Surrogate-model predictions for possibly hypothetical materials (not simulated directly):

We ran ML-DFT (r2SCAN) on AlLuPt$_2$ in P6$_3$/mmc and found that its imaginary relative permittivity (2nk) at 633 nm is 12.7. When ZrCoRhGa in F-43m is calculated with ML-DFT (r2SCAN), the imaginary relative permittivity (2nk) at 633 nm is 15.9. When Cu$_2$FeScSi in Imm2 is calculated with ML-DFT (r2SCAN), the imaginary relative permittivity (2nk) at 633 nm is 19.5. We ran ML-DFT (r2SCAN) on RhRu$_2$Mo$_2$Y in R$\bar{3}$m and found that its imaginary relative permittivity (2nk) at 633 nm is 36.7. When Ir$_3$Ba$_4$C$_5$ in C2/m is calculated with ML-DFT (r2SCAN), the imaginary relative permittivity (2nk) at 633 nm is 8.1. When Sr$_2$Ga$_2$Te$_9$Rh$_5$ in R$\bar{3}$m is calculated with ML-DFT (r2SCAN), the imaginary relative permittivity (2nk) at 633 nm is 15.8. When PtCu2Zn in C2/m is calculated with ML-DFT (r2SCAN), the imaginary relative permittivity (2nk) at 633 nm is 16.1. We ran ML-DFT (r2SCAN) on In$_2$Ge$_5$Al in Amm2 and found that its imaginary relative permittivity (2nk) at 633 nm is 27.4. When Al$_2$Pt$_3$Sc in P6$_3$/mmc is calculated with ML-DFT (r2SCAN), the imaginary relative permittivity (2nk) at 633 nm is 12.7. We ran ML-DFT (r2SCAN) on Li$_3$AgLa$_2$Ge$_4$ in P$\bar{4}$m2 and found that its imaginary relative permittivity (2nk) at 633 nm is 17.3. When AlIn$_3$La$_2$ in Fmmm is calculated with ML-DFT (r2SCAN), the imaginary relative permittivity (2nk) at 633 nm is 16.8. When Pd$_2$RhAl$_4$Ge in R$\bar{3}$m is calculated with ML-DFT (r2SCAN), the imaginary relative permittivity (2nk) at 633 nm is 15.7. We ran ML-DFT (r2SCAN) on Ir$_3$Cu$_6$Zn$_{18}$Sc$_2$Ca in P4/mmm and found that its imaginary relative permittivity (2nk) at 633 nm is 16.3. When Ca$_3$Ge$_4$Al$_7$ in Fm$\bar{3}$m is calculated with ML-DFT (r2SCAN), the imaginary relative permittivity (2nk) at 633 nm is 24.4. When In$_4$PdNiHf$_2$ in Amm2 is calculated with ML-DFT (r2SCAN), the imaginary relative permittivity (2nk) at 633 nm is 21.4. When YbGe$_4$ in I4/mmm is calculated with ML-DFT (r2SCAN), the imaginary relative permittivity (2nk) at 633 nm is 22.3. We ran ML-DFT (r2SCAN) on Bi$_2$CrSi$_3$ in Pmc2$_1$ and found that its imaginary relative permittivity (2nk) at 633 nm is 25.8. We ran ML-DFT (r2SCAN) on ZrTi$_6$Ge in P$\bar{6}$m2 and found that its imaginary relative permittivity (2nk) at 633 nm is 25.1. When BaCaRhZn in R3m is calculated with ML-r2SCAN+rVV10, the imaginary relative permittivity (2nk) at 633 nm is 12.3. When La6AsS3Se2 in C2/m is calculated with ML-r2SCAN+rVV10, the imaginary relative permittivity (2nk) at 633 nm is 2.0. When VMgSb in F$\bar{4}$3m is calculated with ML-DFT (r2SCAN), the imaginary relative permittivity (2nk) at 633 nm is 6.5. When La$_2$PdRhNi$_2$ in P4mm is calculated with ML-DFT (r2SCAN), the imaginary relative permittivity (2nk) at 633 nm is 21.5. We ran ML-r2SCAN+rVV10 on Hf$_3$Se$_2$S in P$\bar{6}$2m and found that its imaginary relative permittivity (2nk) at 633 nm is 20.2. When Au$_3$Mo$_2$Sc in P4/mmm is calculated with ML-DFT (r2SCAN), the imaginary relative permittivity (2nk) at 633 nm is 23.4.